# A fitted model's guesses for known or invented materials

Ge2Se [Cmm2] by ML-hybrid DFT (HSE06) → estimated band gap E_g 0.28 eV
BeCN2 [P-3c1] by ML-DFT (r2SCAN) → estimated band gap E_g 2.84 eV